Surrogate-model predictions

As at the Cu position adjacent to an O vacancy in Cu₂O in Pn3̄m, no. 224 was studied in surrogate HSE06 (remark: shallow levels aren't counted), where its double donor level (+2/+1) above E_v equals 0.53 eV.
Be at the Ga position adjacent to the Co interstitial in β-Ga₂O₃ in C2/m, no. 12 was studied in ML-HSE06 (remark: shallow levels aren't counted), where its double donor level (+2/+1) above E_v equals 0.61 eV.
Within ML-estimated HSE06, Ge at the Al position adjacent to the Be interstitial in AlN (remark: shallow levels aren't counted) is found to have a transition level (+3/+1) above E_v of 2.84 eV.
Within ML-estimated HSE06, As at the Zn position adjacent to P at the Zn position in zinc-blende ZnS in F4̄3m, no. 216 (remark: shallow levels aren't counted) is found to have a transition level (+2/0) above E_v of 1.68 eV.